Predictions of a model fitted to DFT for materials that may not exist (not first-principles results).

The (0 1 -1) face of KSi2S4 (space group P-1) was studied in ML-r²SCAN, where its ionisation energy equals 5.1 eV.

The (0 2 1) face of Sn2Ge8S9O9 (space group C2) was studied in ML-r2SCAN+rVV10, where its ionisation energy equals 6.2 eV.

The (10-10) face of yttrium scandium sulfide Y2Sc4S9 (space group P-3c1) was studied in ML-r2SCAN+rVV10, where its ionisation energy equals 6.0 eV.

Within ML-r²SCAN, the (02-21) surface of Tb2CCl2 (space group P-3m1) (remark: 4f levels left out) is found to have an ionisation energy of 4.6 eV.

Within ML-r2SCAN+rVV10, the (0 0 1) face of K3Ge(OH)F3·H2O (space group P-1) is found to have an ionisation energy of 4.9 eV.

The (101) surface of Na4CuO3 (space group Cc) was studied in ML-r²SCAN, where its ionisation energy equals 2.5 eV.

Within ML-r²SCAN, the (110) surface of K7NbO6 (space group P213) is found to have an ionisation energy of 2.5 eV.

Within ML-r²SCAN, the (1 1 6) face of InSc2Ba3RbAs2O5 (space group I-4m2) is found to have an ionisation energy of 2.9 eV.

The (20-21) surface of Tl8V2Ge3F20 (space group P3m1) was studied in ML-r2SCAN+U, where its ionisation energy equals 4.2 eV.

Within ML-r2SCAN+rVV10, the (101) surface of Y3BiO7 (space group Cmcm) is found to have an ionisation energy of 6.1 eV.

The (1 0 0) face of In2MgCaLi2N4 (space group P-1) was studied in ML-r²SCAN, where its ionisation energy equals 3.7 eV.

The (0 2 1) face of sodium magnesium aluminum oxide NaMg2AlO4 (space group Cmmm) was studied in ML-r²SCAN, where its ionisation energy equals 5.0 eV.

The (11-20) face of calcium zinc oxide CaZn4O5 (space group P3m1) was studied in ML-r²SCAN, where its ionisation energy equals 5.0 eV.

The (101) surface of K2LaF5 (space group Pnma) was studied in ML-r²SCAN, where its ionisation energy equals 7.2 eV.

Within ML-r2SCAN+D4, the (0001) face of tin disulfide (space group P-3m1) is found to have an ionisation energy of 7.0 eV.

Within ML-r²SCAN, the (11-26) surface of CdIn4P4Te (space group R3m) is found to have an ionisation energy of 5.3 eV.